# Estimates from a network trained on simulations for known or invented materials

We ran ML-r2SCAN+rVV10 with HSE06 band edges on ZnGa2O4(110) [Fd-3m] contacted by Hf3AlN(021) [Cmcm], coincidence cell 3 (remark: this method failed a lab check) and found that its ΦBn is 0.32 eV.
When tetragonal lithium indium telluride LiInTe2 (I-42d) is calculated with ML-r2SCAN, the average LTC at 300 K excluding isotope scattering, from r2SCAN Boltzmann transport calculations is 4.5 W m⁻¹ K⁻¹.
When monoclinic francium strontium bismuth antimonide Fr2Sr2BiSb (C2/m) is calculated with ML-r2SCAN+rVV10, the estimated VBM–CBM gap is 0.99 eV.
When a-ZnO-GeO$_{2}$-WO$_{3}$ (molar ratio 75:19:6) is calculated with ML-r2SCAN+rVV10 (remark: a learned potential made the glass), the volumetric mass density is 5.50 g/cm3.
We ran ML-r2SCAN+rVV10 with HSE06 band edges on BaZrO3(100) [Pm-3m] grown on ZnWO4(010) [P2/c] and found that its ΔEv (BaZrO3 relative to ZnWO4) is 1.31 eV.
When rhombohedral zinc beryllium chromium selenide ZnBeCr4Se8 (R-3m) is calculated with ML-r2SCAN, the hole effective mass mp* is 1.59 m_0.
We ran ML-r2SCAN+rVV10 with HSE06 band edges on BaZrO3(110) [Pm-3m] contacted by Sb(0001) [R-3m] (remark: this method failed a lab check) and found that its ΦBn is 1.58 eV.
We ran ML-r2SCAN on the neutral Ge vacancy in tetragonal Sc2Ge2S7 (P43212) (germanium-rich environment) and found that its defect formation enthalpy ΔHf is 2.50 eV.
We ran ML-r2SCAN on tetragonal intermetallic Ti2Pd9Mg (P4/mmm) and found that its intraband plasma frequency is 3.43 eV.
We ran ML-r2SCAN+U on rhombohedral Cu3Sr(OH)6Cl2 (R-3m) and found that its hole effective mass mp* is 5.4 m_0.
We ran ML-r2SCAN on a-Fe0.77Zr0.07B0.16 (remark: a learned potential made the glass) and found that its volumetric mass density is 7.34 g/cm3.
We ran ML-r2SCAN+U on LaZn3Ti4O12 (Im-3) and found that its intraband plasma frequency is 1.88 eV.
When Ta3N5(110) [Cmcm] contacted by Rh(100) [Fm-3m] is calculated with ML-r2SCAN+rVV10 with HSE06 band edges (remark: this method failed a lab check), the ΦBn is 0.59 eV.
We ran ML-r2SCAN+rVV10 with HSE06 band edges on R-3c AlF3(11-20) on P63/m Si3N4(10-10) and found that its ΔEv (AlF3 relative to Si3N4) is -4.90 eV.
When CuZn(110)/B-terminated aluminium diboride-type MgB2(0001) is calculated with ML-r2SCAN+rVV10 (remark: this method failed a lab check), the W_sep is 3.67 J/m^2.
We ran ML-r2SCAN on hexagonal Hf4CSb3 (P63mc) and found that its bulk modulus B0 is 118 GPa.